ML-HSE06 with spin–orbit coupling gives Sn0.0625Ge0.9375/Ge0.4375Si0.5625 on Si(001) (remark: this method failed a lab check) a conduction band offset (Si0.5625Ge0.4375 relative to Ge0.9375Sn0.0625) of -0.19 eV.